Compound; Symmetry; Case; Functional; Result
WFeIr4; P4/mmm; -; ML-r2SCAN meta-GGA; Drude plasma energy (maximum over directions) 6.34 eV
monoclinic CsMn2InBr6; C2/c; -; ML-r²SCAN+U+rVV10 shifted to the HSE06 gap; direct-transition absorption onset at α = 1 × 10⁴ cm⁻¹ 3.92 eV
Sr8Ga2Ge; C2/m; -; ML-r2SCAN meta-GGA; ρλ product along the least favorable axis 110 ×10⁻¹⁶ Ω m²
rhombohedral AsPTe3; R-3; at a temperature of 300 K; ML-r²SCAN+rVV10; lattice thermal conductivity 1.38 W/m-K
orthorhombic Mg4TiN4(010) surface; Pcca; -; ML-r2SCAN meta-GGA; occupied surface-state level above the bulk VBM 0.286 eV
Nb4Ga2Si5AuN2; Cm; -; ML-r2SCAN meta-GGA; reflectance at the dip 48.0 %
Ba2NaMoO6; I4/m; -; ML-r2SCAN meta-GGA; spin polarization at the Fermi level -99 %
hexagonal CaNi6As4; P-6m2; -; ML-r2SCAN meta-GGA; minimum plasma frequency 3.04 eV
orthorhombic Rb2Be3Te4; Ibam; -; ML-r²SCAN+rVV10; predicted smallest direct gap 2.48 eV
orthorhombic TiGeSe3; Pnma; -; ML-HSE06 hybrid DFT; predicted minimum direct band gap with spin-orbit coupling 0.58 eV
monoclinic Ti13Nb9Ni2Sb6Te9; P21/m; -; ML-r2SCAN meta-GGA; lowest bulk plasmon energy 18.8 eV
triclinic BaYMgNbO6; P1; -; ML-r2SCAN meta-GGA; Fröhlich coupling constant α for holes 5.3
hexagonal SrMgNiSn2; P-62m; -; ML-r2SCAN meta-GGA; imaginary part of the interband dielectric function at 1 eV 21.7
rhombohedral La8AlSb5; R-3m; -; ML-r²SCAN+rVV10; magnetic moment 0.087 μ_B/atom
tetragonal BaLuMgRuO6; I-4; -; ML-r2SCAN meta-GGA; first-order pressure coefficient of the electronic gap -6 meV/GPa
orthorhombic Rb2Ir3O8; P21212; -; ML-HSE06 hybrid DFT; maximum on-site magnetic moment 0.46 μ_B